Predictions of a model fitted to DFT for materials that may not exist

With an ML model of a learned potential, we obtain for amorphous Si80Al20 oxynitride with 8% N a mass density (ρ) of 2.36 g/cc.
With an ML model of a learned potential, we obtain for amorphous yttrium silicon lanthanum oxynitride (Y0.59Si0.31La0.1O1.245N0.273) a mass density (ρ) of 4.68 g/cc.
With an ML model of a learned potential, we obtain for amorphous Si0.43As0.37Ge0.13S0.07 a mass density (ρ) of 3.90 g/cc.
With an ML model of a learned potential, we obtain for amorphous Si22Ge15Se63 a mass density (ρ) of 3.49 g/cc.
With an ML model of a learned potential, we obtain for amorphous Si0.48Mg0.23Sc0.18Y0.11O1.63 a mass density (ρ) of 3.08 g/cc.
With an ML model of a learned potential, we obtain for amorphous Te0.45Sb0.29Ge0.26 a mass density (ρ) of 5.78 g/cc.
Calculations on amorphous Si0.7La0.24Ta0.06O1.91 with an ML model of a learned potential yield a mass density (ρ) of 3.55 g/cc.
Calculations on amorphous Si0.35Sr0.34Ta0.18Y0.13O1.69 with an ML model of a learned potential yield a mass density (ρ) of 4.62 g/cc.
With an ML model of a learned potential, we obtain for amorphous Sb58La37Ti5 oxide a mass density (ρ) of 5.15 g/cc.
With an ML model of a learned potential, we obtain for amorphous Se0.82Si0.1S0.08 a mass density (ρ) of 3.63 g/cc.
With an ML model of a learned potential, we obtain for amorphous Ge32As14Ga12S42 a mass density (ρ) of 3.83 g/cc.
Calculations on amorphous Sb26Si19S55 with an ML model of a learned potential yield a mass density (ρ) of 2.94 g/cc.